Machine-learning estimates, not calculations

baddeleyite (ZrO2), Ag_Zr-Mo_Zr pair / ML-predicted HSE06 / binding energy (positive if they attract) (Ag_Zr(-3) + Mo_Zr(+2) → Ag_Zr–Mo_Zr(-1)) 1.54 eV
silicon, N replacing a Si atom next to substitutional O on the Si sublattice / estimated HSE06 / binding energy (positive if they attract) (N_Si(0) + O_Si(0) → N_Si–O_Si(0)) 2.67 eV
α-quartz SiO2, nearest-neighbor pair of interstitial fluorine and interstitial chromium / ML-HSE06 / binding energy of the neutral pair 4.38 eV
rock-salt MgO, H atom at an interstitial site beside Be in place of one Mg atom / ML-predicted HSE06 / binding energy with the Fermi level at mid-gap 1.17 eV
wurtzite ZnO, Cd_Zn substitution paired with an Y_Zn substitution / surrogate HSE06 / binding energy at E_F = mid-gap 0.06 eV
beta-Si3N4 [P63/m], Li atom occupying a Si site next to Nb at a Si site / estimated HSE06 / equilibrium binding energy at the conduction band's bottom -1.15 eV
wurtzite AlN, Ta on Al's site next to interstitial Cl / surrogate HSE06 / charge-neutral pair binding energy 2.67 eV
2H-MoS2 [P63/mmc], complex of a vacant S site and a Na interstitial / ML-HSE06 / binding energy for E_F pinned at the valence band's top 0.32 eV
cubic ZnSe, Ni_Zn-P_Zn complex / ML-HSE06 / binding energy (positive if they attract) (Fermi level at the conduction band's bottom) 0.03 eV
4H-SiC, single Ta atom replacing Si next to B occupying one Si site / ML-HSE06 / neutral complex dissociation energy 2.72 eV
h-BN, vacancy on the N site beside a N atom occupying a B site / ML-HSE06 / binding energy (positive if they attract) (N_B(-1) + v_N(-1) → N_B–v_N(-2)) 3.25 eV
diamond, nearest-neighbor pair of a Fe_i interstitial and substitutional O on the C sublattice / estimated HSE06 / binding energy for O_C(0) + Fe_i(0) → O_C–Fe_i(0) 4.48 eV
ZB GaAs, single As atom replacing Ga immediately neighbouring the V_Ga defect / ML-predicted HSE06 / energy lowering upon pairing, As_Ga(+2) + v_Ga(-1) → As_Ga–v_Ga(+1) 0.99 eV
rhombohedral LaAlO3 [R-3c], substitutional Ca on the La site adjacent to Sn occupying one Al site / estimated HSE06 / binding energy (positive if they attract) (Ca_La(-1) + Sn_Al(0) → Ca_La–Sn_Al(-1)) 0.09 eV
wurtzite GaN, nearest-neighbour pair of substitutional Mo on the Ga site and Br substituting for N / ML-predicted HSE06 / binding energy of the +3 complex -0.69 eV
hexagonal La2O3, nearest-neighbour configuration of an interstitial Cl atom and a single Cu interstitial / surrogate HSE06 / binding energy (attraction positive) for Cl_i(+1) + Cu_i(+2) → Cl_i–Cu_i(+3) 0.1 eV